Within ML-r²SCAN+rVV10 shifted to the HSE06 gap, BaCu₂HgS₃ in P4/nmm is found to have a birefringence at 589 nm of 0.33. Rb₄La₃BiS₈ in R3̄m was studied in ML-r²SCAN+rVV10 shifted to the HSE06 gap, where its birefringence at 589 nm equals 0.192. Sc₂RuPtS₆ in Pmm2 was studied in ML-r²SCAN+rVV10 shifted to the HSE06 gap, where its birefringence at 589 nm equals 0.88. Within ML-r²SCAN shifted to the HSE06 gap, Fr₂CsP₃N₆ in P1 is found to have a birefringence at 589 nm of 0.058. Within ML-r²SCAN shifted to the HSE06 gap, K2BaIrO4 in I-4m2 is found to have a birefringence at 589 nm of 0.49. Ba₁₀VSe₁₉ in I4/mcm was studied in ML-r²SCAN+rVV10 shifted to the HSE06 gap, where its birefringence at 589 nm equals 0.28. CaVSi4O11 in Ima2 was studied in ML-r²SCAN+U shifted to the HSE06 gap, where its birefringence at 589 nm equals 0.046. RbTlHg₂Te₄ in I4̄2m was studied in ML-r²SCAN+rVV10 shifted to the HSE06 gap, where its birefringence at 589 nm equals 0.62.